Approximate values from a learned model for materials that may not exist (not simulated directly).

trigonal Ag2BaS2(10-11)/cubic BaZrO3(100) interface, fit 2 by ML-r²SCAN+rVV10 (remark: this method failed a lab check) → work per unit area to separate the interface into two free surfaces 1.11 J/m2
rhombohedral CuAlO2(01-12)/hexagonal SrPd5(10-10) interface by ML-r²SCAN+rVV10 (remark: this method failed a lab check) → work per unit area to separate the interface into two free surfaces 1.44 J/m2
Pmn21 Cu2MgSiS4(010) on P21/c La2SiO5(010) by ML-r²SCAN+rVV10 (remark: this method failed a lab check) → work per unit area to separate the interface into two free surfaces 0.68 J/m2
monoclinic NbTe2(10-1)/tetragonal AlInP2(001) [zincblende (100)] interface, fit 3 by ML-r²SCAN+rVV10 (remark: this method failed a lab check) → work per unit area to separate the interface into two free surfaces 0.41 J/m2
rhombohedral Ba3As2O8(0001)/orthorhombic Ag2GeS3(100) interface by ML-r²SCAN+rVV10 (remark: this method failed a lab check) → work per unit area to separate the interface into two free surfaces 0.32 J/m2
P63/mmc InGaO3(0001) on Pmn21 Ag3PSe4(010) by ML-r²SCAN+rVV10 (remark: this method failed a lab check) → work per unit area to separate the interface into two free surfaces 0.52 J/m2
Fm-3m ZrO2(111) on Pnma GeS(100) by ML-r²SCAN+rVV10 (remark: this method failed a lab check) → work per unit area to separate the interface into two free surfaces 0.41 J/m2
tetragonal HfO2(100)/tetragonal ZrSiO4(100) interface by ML-r²SCAN+rVV10 (remark: this method failed a lab check) → work per unit area to separate the interface into two free surfaces 1.73 J/m2